Machine-learning estimates, not calculations

## hexagonal Ti2AlC(0001) deposited on tetragonal Zr2Ni(101)
surrogate r2SCAN+rVV10 results
ideal work of separation: 3.7 J/m²

## P-3m1 Sc2C(10-10) on P63/mmc MnSb(10-10)
surrogate r2SCAN+rVV10 results
ideal work of separation: 2.1 J/m²

## cubic LuMg(111) deposited on β-Zr2N2S(0001)
surrogate r2SCAN+rVV10 results
remark: this method failed a lab check: work of separation
ideal work of separation: 1.9 J/m²

## tetragonal Mo2N(100) deposited on orthorhombic Na2PtO2(001)
surrogate r2SCAN+rVV10 results
remark: this method failed a lab check: work of separation
ideal work of separation: 0.8 J/m²

## R-3m RbLuO2(10-14) on P-3m1 La2O3(0001)
surrogate r2SCAN+rVV10 results
ideal work of separation: 1 J/m²

## B2 SmRh(111) deposited on trigonal MgCl2(0001)
surrogate r2SCAN+rVV10 results
remark: this method failed a lab check: work of separation
ideal work of separation: 0.5 J/m²

## C2/m CoGe(001) on P4mm BaTiO3(100)
surrogate r2SCAN+rVV10 results
remark: this method failed a lab check: work of separation
ideal work of separation: 2 J/m²

## P21/m HfTe3(001) on P6/mmm VB2(10-12)
surrogate r2SCAN+rVV10 results
ideal work of separation: 1.8 J/m²

## P42/mnm CoGa3(001) on Fm-3m La(111)
surrogate r2SCAN+rVV10 results
ideal work of separation: 2.9 J/m²

## α-Ti3AlC2(0001) deposited on tetragonal Ta3B2(100)
surrogate r2SCAN+rVV10 results
ideal work of separation: 4.4 J/m²

## cubic LaCd(110) deposited on rhombohedral MoB2(01-12)
surrogate r2SCAN+rVV10 results
ideal work of separation: 2.7 J/m²

## Bi(0001)/NaCl(001)
surrogate r2SCAN+rVV10 results
remark: this method failed a lab check: a work of adhesion's change between two substrates
ideal work of separation: 0.2 J/m²

## cubic CoSi(111) deposited on hexagonal Nd(0001)
surrogate r2SCAN+rVV10 results
ideal work of separation: 3.8 J/m²

## monoclinic TaSb2(20-1) deposited on cubic Fe(110)
surrogate r2SCAN+rVV10 results
ideal work of separation: 2.7 J/m²

## R-3c InF3(01-12) on P3121 BaZnO2(0001)
surrogate r2SCAN+rVV10 results
ideal work of separation: 1.6 J/m²

## CrB-type NiB(010) deposited on B2 NdZn(100)
surrogate r2SCAN+rVV10 results
ideal work of separation: 2.8 J/m²